Calculated results with some random noise added

At the approximate HSE06 level, a complex of a missing As atom and a vacant Ga site in zinc-blende GaAs (space group F-43m) (remark: v_As can rearrange into a lower defect; v_Ga can rearrange into a lower defect) shows an energy gain upon v_As(+1) + v_Ga(-3) → v_As–v_Ga(-2) of 2.23 eV.
At the approximate HSE06 level, La on the Hf site paired with Nb at a Hf site in m-HfO2 shows a ε(+1/0) − E_V of 0.56 eV.
According to approximate HSE06, a single Sc atom replacing Al adjacent to Ca at a site normally held by Al in wurtzite AlN has a binding energy (Fermi level at the conduction band's bottom) of -0.14 eV.
At the approximate HSE06 level, the nearest-neighbour pair of the O_i defect and the O_i defect in α-Al2O3 (space group R-3c) shows a E_C − ε(+2/+1) of 7.71 eV.